Machine-learning estimates for known or invented materials (not first-principles results)

compound; space group; functional; resistivity times mean free path along worst axis [×10⁻¹⁶ Ω m²]
Te4PtIn; C2/c, #15; ML-r2SCAN+rVV10; 53
NiCu4Ga; C2/m; ML-r2SCAN; 9.9
Nb4SrGe2; C2/m, #12; ML-r2SCAN; 40.7
Y2HfRu3; Cmmm; ML-r2SCAN; 11.2
Zn3CuS8; C2/m, #12; ML-r2SCAN; 68
BaTaMg6; Amm2; ML-r2SCAN; 37.9
TiInSb; P-62m; ML-r2SCAN; 43.2
AlAg6As; P-6m2, #187; ML-r2SCAN; 17.2
MnCoAs2; Pmn21; ML-r2SCAN; 22.2
Y3PdAl2; P4/mmm; ML-r2SCAN; 30.0
AlPd2Sr2; Immm, #71; ML-r2SCAN; 43.7
Ba6Cu2Ge3Au9; P2_1/m, #11; ML-r2SCAN; 93